Estimates for ideal, clean interfaces

## P4/mbm Hf3Si2(110) on C2/c Ta2O5(100)
ML-estimated r2SCAN+rVV10 results
remark: this method failed a lab check: work of separation
work of separation (WoS): 3.1 J/m2

## film of RuAl(111) on Cu(110)
ML-estimated r2SCAN+rVV10 results
work of separation (WoS): 4.4 J/m2

## film of InBi(001) on ScPt3(100)
ML-estimated r2SCAN+rVV10 results
work of separation (WoS): 2.6 J/m2

## K(110)/corundum-type Al2O3(0001) interface
ML-estimated r2SCAN+rVV10 results
remark: this method failed a lab check: a work of adhesion's change between two substrates
interfacial cleavage energy: 0.8 J/m2